Values estimated by a neural network for known or invented materials (not calculations)

According to ML-DFT (r2SCAN), CoZr5 (space group P-62m) has an average acoustic velocity of 2.72 km s⁻¹.

At the ML-DFT (r2SCAN) level, intermetallic HfCo4Cu (space group F-43m) shows an average acoustic velocity of 2.42 km s⁻¹.

According to ML-DFT (r2SCAN), lanthanum titanium rhodium phosphide (La2TiRh4P3) (space group P-4m2) has an average acoustic velocity of 3.04 km s⁻¹.

At the ML-DFT (r2SCAN) level, Au2Fe2IrTi2Zr (space group P-4m2) shows an average acoustic velocity of 2.23 km s⁻¹.

At the ML-DFT (r2SCAN) level, calcium scandium boride (CaSc2B3) (space group P4/mmm) shows an average acoustic velocity of 5.17 km s⁻¹.

At the ML-DFT (r2SCAN) level, intermetallic Sc2RuIr3Zn4 (space group P-4m2) shows an average acoustic velocity of 2.21 km s⁻¹.

According to ML-r²SCAN+U, sodium iron selenide (Na4Fe2Se5) (space group P21/c) has an average acoustic velocity of 1.99 km s⁻¹.

According to ML-DFT (r2SCAN), AsFe6HfRh7V (space group Pmm2) has an average acoustic velocity of 2.95 km s⁻¹.

According to ML-DFT (r2SCAN), GdRhAs (space group F-43m) has an average acoustic velocity of 2.06 km s⁻¹.

At the ML-DFT (r2SCAN) level, LiCrS3 (space group Pnma) shows an average acoustic velocity of 3.14 km s⁻¹.

At the ML-DFT (r2SCAN) level, zirconium nickel arsenide (ZrNiAs) (space group Pnma) shows an average acoustic velocity of 3.44 km s⁻¹.

According to ML-DFT (r2SCAN), Bi2MnS20SrZn15 (space group P2221) has an average acoustic velocity of 2.81 km s⁻¹.

At the ML-DFT (r2SCAN) level, CuHgNaSe4Si (space group I-4) shows an average acoustic velocity of 1.84 km s⁻¹.

At the ML-r²SCAN+rVV10 level, GeKLaSe4 (space group P21) shows an average acoustic velocity of 1.90 km s⁻¹.

At the ML-DFT (r2SCAN) level, Au2Pd7Pt6TiZn5 (space group Cmm2) shows an average acoustic velocity of 2.29 km s⁻¹.

According to ML-DFT (r2SCAN), neodymium selenide (Nd2Se3) (space group P21/m) has an average acoustic velocity of 2.33 km s⁻¹.

According to ML-DFT (r2SCAN), CoInGa2 (space group Cmcm) has an average acoustic velocity of 2.69 km s⁻¹.

At the ML-DFT (r2SCAN) level, WRhPd3 (space group C2/c) shows an average acoustic velocity of 2.86 km s⁻¹.

According to ML-DFT (r2SCAN), tantalum tungsten boride (TaWB3) (space group Cmcm) has an average acoustic velocity of 4.44 km s⁻¹.

According to ML-DFT (r2SCAN), intermetallic NbNiPd (space group C2/m) has an average acoustic velocity of 2.90 km s⁻¹.

According to ML-DFT (r2SCAN), Zr3RhN2ZnSr2 (space group Amm2) has an average acoustic velocity of 3.10 km s⁻¹.

According to ML-DFT (r2SCAN), gallium cobalt nickel phosphide (Ga3Co2Ni2P) (space group P1) has an average acoustic velocity of 3.48 km s⁻¹.

According to ML-r²SCAN+rVV10, Mn4Cr4Se5S5 (space group Cm) has an average acoustic velocity of 2.96 km s⁻¹.

According to ML-r²SCAN+U, KCo(HCO2)3 (space group P2/m) has an average acoustic velocity of 2.77 km s⁻¹.

At the ML-DFT (r2SCAN) level, F4InIr2Sn (space group P-6m2) shows an average acoustic velocity of 1.84 km s⁻¹.

According to ML-r²SCAN+rVV10, intermetallic Ba4Pt (space group Cmce) has an average acoustic velocity of 1.34 km s⁻¹.

According to ML-DFT (r2SCAN), GeS5Yb5 (space group I213) has an average acoustic velocity of 2.56 km s⁻¹.

According to ML-r²SCAN+U, CaCu3LiO12Os3 (space group R-3) has an average acoustic velocity of 3.94 km s⁻¹.

According to ML-DFT (r2SCAN), intermetallic Y4InZn3 (space group P4/mmm) has an average acoustic velocity of 2.84 km s⁻¹.

At the ML-DFT (r2SCAN) level, yttrium titanium nitride (Y5Ti3N8) (space group R-3m) shows an average acoustic velocity of 5.60 km s⁻¹.

At the ML-DFT (r2SCAN) level, AsLaS2 (space group R-3m) shows an average acoustic velocity of 1.98 km s⁻¹.

At the ML-r²SCAN+rVV10 level, AuMgO2Te4 (space group Cmcm) shows an average acoustic velocity of 1.69 km s⁻¹.